Estimates, from a fitted model

ML-estimated highest phonon frequency [meV]:
AlCa$_{2}$Si$_{2}$ is 52.5
Rb$_{2}$NiMo$_{2}$S$_{8}$ is 64.0
CdPtCa is 24.0
GdRb$_{3}$I$_{6}$ is 17.7
Ti3Si5 is 54.7
RbSb$_{2}$Au is 23.2
InSb$_{0.12}$P$_{0.88}$ is 40.2
Pb$_{0.38}$Sn$_{0.62}$Se is 7.90